crystal  space group  method  spin splitting ΔE_VB [meV]
La5O10Ce2Br3  R3  ML-r²SCAN + spin-orbit coupling  5.77
Sr3ZrSe5  Cm  ML-r²SCAN + spin-orbit coupling  0.07
Sc5O9B  Cmc2_1  ML-r²SCAN + spin-orbit coupling  0.11
In5Sc3Te12  P2_1/m  ML-r²SCAN + spin-orbit coupling  0.00
Ba3BPS7  Pnma  ML-r²SCAN + spin-orbit coupling  0.00
KFeTeO6  P312  ML-r²SCAN + spin-orbit coupling  16.02
Rb2CeIn2S6  C2/m  ML-r²SCAN + spin-orbit coupling  0.00
PaScBr5  C2  ML-r²SCAN + spin-orbit coupling  11.80